Estimates for ideal, clean interfaces

According to ML-r2SCAN+rVV10, TbMg (100) grown on AgScSe2 (10-14) (remark: this method failed a lab check: work of separation) has a separation work of 2.21 J m-2.
At the ML-r2SCAN+rVV10 level, Pd3Sn (100) grown on Ni3Sn4 (100) shows a separation work of 3.26 J m-2.
According to ML-r2SCAN+rVV10, BaF2 (110) grown on InN (11-20) has a separation work of 0.76 J m-2.
According to ML-r2SCAN+rVV10, TiB2 (10-11) grown on NiCl2 (0001) (remark: this method failed a lab check: work of separation) has a separation work of 0.48 J m-2.
At the ML-r2SCAN+rVV10 level, BeS (100) grown on AlF3 (01-12) shows a separation work of 1.46 J m-2.
According to ML-r2SCAN+rVV10, MnAl (201) grown on Ga2Se3 (010) (remark: this method failed a lab check: work of separation) has a separation work of 1.43 J m-2.
At the ML-r2SCAN+rVV10 level, Nb (100) grown on ZrSi2 (021) shows a separation work of 3.99 J m-2.
At the ML-r2SCAN+rVV10 level, P21/c MoO2(10-1) on R-3m SrSn2As2(0001) shows a separation work of 0.42 J m-2.
According to ML-r2SCAN+rVV10, NbPd3 (101) grown on PdTe2 (0001) has a separation work of 2.92 J m-2.
According to ML-r2SCAN+rVV10, K3Sb (10-10) grown on Sb2S3 (100) has a separation work of 0.5 J m-2.
At the ML-r2SCAN+rVV10 level, Au (111) grown on MnPt (110) shows a separation work of 2.92 J m-2.
At the ML-r2SCAN+rVV10 level, NbSe2 (0001) grown on W2C (101) shows a separation work of 2.47 J m-2.
At the ML-r2SCAN+rVV10 level, CuAlS2 (110) grown on LaCuOS (101) shows a separation work of 0.85 J m-2.
At the ML-r2SCAN+rVV10 level, Ti2Se (110) grown on NdCd (110) shows a separation work of 2.47 J m-2.
According to ML-r2SCAN+rVV10, Ag2F (10-10) grown on Ba3Nb2O8 (01-15) (remark: this method failed a lab check: work of separation) has a separation work of 0.97 J m-2.
At the ML-r2SCAN+rVV10 level, InGaAs2 (100) [zincblende (110)] grown on ErAuSn (110) shows a separation work of 1.52 J m-2.